Estimated by a model fitted to DFT

{"compound": "wurtzite zinc(II) oxide", "space_group": "P6_3mc", "system": "complex of potassium substituting for zinc and carbon substituting for oxygen", "method": "surrogate HSE", "binding energy E_b (positive means attraction) for C_O (q = +1) + K_Zn (q = -1) -> (C_O–K_Zn) (q = 0) [eV]": 1.52}
{"compound": "GaN (gallium mononitride)", "system": "Cl substituting for N neighboring Ga on the N site (ClN–GaN)", "method": "ML-estimated HSE", "binding energy E_b (positive means attraction) for Cl_N (q = +2) + Ga_N (q = +2) -> (Cl_N–Ga_N) (q = +4) [eV]": -1.32}
{"compound": "GaP (gallium monophosphide)", "system": "O substituting for P neighboring O at an interstitial site (O_P–Oᵢ)", "method": "ML-estimated HSE", "binding energy E_b (positive means attraction) for O_P (q = -1) + Oᵢ (q = 0) -> (O_P–Oᵢ) (q = -1) [eV]": 0.95}
{"compound": "monoclinic gallium sesquioxide", "system": "Mg substituting for Ga neighboring a native Ga interstitial (Mg_Ga–Gaᵢ)", "method": "ML-estimated HSE", "binding energy E_b (positive means attraction) for Fermi energy at mid-gap [eV]": 2}
{"compound": "3C-SiC", "space_group": "F-43m", "system": "I on C's site next to interstitial Cr", "method": "ML-estimated HSE", "binding energy E_b (positive means attraction) for I_C (q = +3) + Crᵢ (q = +2) -> (I_C–Crᵢ) (q = +5) [eV]": -2.04}
{"compound": "zinc-blende SiGe", "space_group": "#216", "system": "C at an interstitial site neighboring F at an interstitial site (Cᵢ–Fᵢ), an ordered alloy", "method": "ML-estimated HSE", "binding energy E_b (positive means attraction) for Cᵢ (q = 0) + Fᵢ (q = -1) -> (Cᵢ–Fᵢ) (q = -1) [eV]": 0.88}
{"compound": "α-quartz SiO2", "space_group": "P3221", "system": "Sb on Si's site next to Y on Si's site", "method": "ML-estimated HSE", "binding energy E_b (positive means attraction) for Sb_Si (q = -1) + Y_Si (q = -1) -> (Sb_Si–Y_Si) (q = -2) [eV]": -0.37}
{"compound": "2H-WSe2", "space_group": "P63/mmc", "system": "Mo on W's site next to Se on W's site", "method": "ML-estimated HSE", "binding energy E_b (positive means attraction) for Mo_W (q = 0) + Se_W (q = -2) -> (Mo_W–Se_W) (q = -2) [eV]": -0.05}